# A fitted model's guesses for materials that may not exist

Calculations on Ag<sub>3</sub>YNa<sub>2</sub>Cs<sub>2</sub>Cl<sub>10</sub> [#7] with ML-r2SCAN+rVV10 yield a valence-band density-of-states effective mass of 3.03 m0.

Calculations on Cr<sub>2</sub>EuNaO<sub>8</sub> [#119] with ML-DFT-r2SCAN yield an electron DOS mass m<sub>de</sub> of 13.4 m0.

Calculations on Sb<sub>2</sub>Hf<sub>2</sub>O<sub>7</sub> [#12] with ML-r2SCAN+U shifted to the HSE06 gap yield a double refraction at long wavelengths of 0.111.

Calculations on Zn<sub>4</sub>BeSe<sub>4</sub>S [#44] with ML-DFT-r2SCAN yield a maximum shear piezoelectric coefficient d of 1.00 pC/N.

Calculations on monoclinic Pa₂RhSe₆ [C2/m, no. 12] with ML-r2SCAN+rVV10 yield a DOS(E<sub>F</sub>) of 0.273 per eV per atom.

Calculations on AuMgCa<sub>2</sub>N [#123] with ML-DFT-r2SCAN yield a dielectric loss factor ε″ at 633 nm wavelength of 3.0.

Calculations on Rh2InGa [P4/mmm] with ML-DFT-r2SCAN yield a characteristic Debye temperature Θ of 351 K.

With ML-DFT-r2SCAN, we obtain for Cr<sub>8</sub>Re<sub>9</sub>Hf<sub>15</sub> [#216] a ρ<sub>calc</sub> of 14.5 g/cm³.

With ML-DFT-r2SCAN, we obtain for Bi<sub>3</sub>Sr<sub>6</sub>O<sub>2</sub> [#139] a single-crystal elastic constant C44 of 14.1 GPa.

With ML-r2SCAN+U, we obtain for Na<sub>2</sub>Ti<sub>2</sub>FeSiSnO<sub>9</sub> [#2] an elastic modulus (E) of 118 GPa.

Calculations on InPt<sub>2</sub>Te<sub>3</sub> [#164] with ML-r2SCAN+rVV10 yield a figure of merit ρλ along the optimal transport axis of 27.9 ×10⁻¹⁶ Ω m².

With ML-r2SCAN shifted to the HSE06 gap+SOC, we obtain for ZnTl<sub>3</sub>Br<sub>5</sub> [#140] a birefringence at 589 nm of 0.047.

With ML-r2SCAN+rVV10, we obtain for LaCa<sub>2</sub>KS<sub>4</sub> [#10] an estimated minimum direct band gap of 2.40 eV.

With ML-DFT-r2SCAN, we obtain for ZnGa2SnP4 [Pmn21] a maximum shear piezoelectric coefficient d of 1.31 pC/N.

Calculations on Sn<sub>8</sub>Ge<sub>8</sub>Se<sub>2</sub>S<sub>7</sub>O<sub>7</sub> [#14] with ML-DFT-r2SCAN yield an ε<sub>0</sub> − ε<sub>∞</sub> of 14.7.

With ML-DFT-r2SCAN, we obtain for La<sub>5</sub>Sc<sub>12</sub>In<sub>5</sub>SiPd [#2] a Pugh's ductility index (B/G) of 1.89.

Calculations on Al<sub>2</sub>Y<sub>14</sub>SiGe<sub>7</sub>Sb<sub>16</sub> [#160] with ML-DFT-r2SCAN yield an elastic modulus (E) of 101 GPa.

With ML-r2SCAN+rVV10 with HSE06 band edges, we obtain for S vacancy in NaCaAlAg2S4 [C2/c] (in the growth that favours it most) (remark: further charges may be stable) an energy of formation for net charge -1 with the electron chemical potential at the VBM of 4.36 eV.

Calculations on bismuth oxide fluoride [#130] with ML-r2SCAN+rVV10 yield a cohesive energy per atom of 4.07 eV/atom.

Calculations on Pd<sub>12</sub>Ba<sub>2</sub>Si<sub>7</sub> [#174] with ML-DFT-r2SCAN yield a CIE 1976 lightness of 77.5.

Calculations on GaFe<sub>3</sub>Mg<sub>2</sub> [#166] with ML-DFT-r2SCAN yield an unsigned degree of spin polarisation at E<sub>F</sub> of 10.8 %.

Calculations on K<sub>3</sub>CrSe<sub>8</sub> [#121] with ML-DFT-r2SCAN yield an energy change from FM to the most stable non-FM ordering of -6 meV per magnetic atom.

Calculations on O-site H (H<sub>O</sub>) in SrLiBO<sub>3</sub> [#14] (growth conditions most conducive to defect formation) with ML-r2SCAN with HSE06 band edges (remark: further charges may be stable) yield an energy of formation for net charge +1 with the electron chemical potential at the VBM of -1.39 eV.

Calculations on ZnAgY<sub>2</sub>O<sub>4</sub> [#139] with ML-DFT-r2SCAN yield a ρ<sub>calc</sub> of 6.20 g/cm³.

With ML-DFT-r2SCAN, we obtain for Mn<sub>3</sub>Ba<sub>2</sub>P<sub>2</sub> [#12] a spectral reflectance R(λ) at 650 nm of 37.6 %.

Calculations on Co<sub>3</sub>ScMg<sub>2</sub>Ge<sub>2</sub>C<sub>2</sub> [#115] with ML-DFT-r2SCAN yield a spectral reflectance R(λ) at 450 nm of 43.3 %.

With ML-DFT-r2SCAN, we obtain for Sr2AuSn3 [Fmmm] an imaginary dielectric function ε<sub>2</sub> (interband only) at 1 eV of 16.0.

With ML-r2SCAN shifted to the HSE06 gap, we obtain for Rb2GeSi3O9 [P63/m] a real part of the refractive index at 589 nm with the electric field perpendicular to c of 1.63.

With ML-r2SCAN+rVV10 and r2SCAN, we obtain for BiSb<sub>3</sub>S<sub>6</sub> [#8] a binding energy of the electron polaron of 28 meV.

With ML-r2SCAN+rVV10, we obtain for Si<sub>2</sub>CN<sub>4</sub>(100) on top of Na<sub>2</sub>Te(111), fit 2 an interfacial dipole of 1.82 eV.

Calculations on Sr-site Fe (Fe<sub>Sr</sub>) in SrSiN<sub>2</sub> [#122] (growth conditions most conducive to defect formation) with ML-r2SCAN with HSE06 band edges (remark: further charges may be stable) yield an energy of formation for net charge +2 with the electron chemical potential at the VBM of 0.94 eV.

Calculations on VH<sub>2</sub>(111) on top of Al(111) with ML-r2SCAN+rVV10 yield a contact potential difference of 0.43 eV.